Surrogate-model predictions for materials that may not exist (not calculations)

Al25 Ni2 Rh1 Sr1 [C2/m, No. 12] by ML-r2SCAN meta-GGA → stiffness coefficient c13 63 GPa